Surrogate-model predictions

Q: What does surrogate HSE06 give for one Ni atom in an interstitial position adjacent to substitutional B on the Zr site in monoclinic ZrO2?
A: The binding energy with pair and constituents neutral is 3.86 eV.

Q: What does estimated HSE06 give for an interstitial Cu atom in the first coordination shell of the Sc_Si substitutional defect in α-quartz SiO2 (P3221)?
A: The fixed-charge binding energy for Sc_Si(-1) + Cu_i(-1) → Sc_Si–Cu_i(-2) is -0.11 eV.

Task: estimate the ML-predicted HSE06 result for a single As atom replacing C immediately neighbouring Be substituting for Si in 4H-SiC (P63mc).
Answer: energy lowering upon pairing, As_C(+1) + Be_Si(0) → As_C–Be_Si(+1) 1.41 eV

Q: What does estimated HSE06 give for the C_i-O_i pair in wurtzite GaN?
A: The binding energy (positive if they attract) (C_i(+1) + O_i(0) → C_i–O_i(+1)) is 1.59 eV.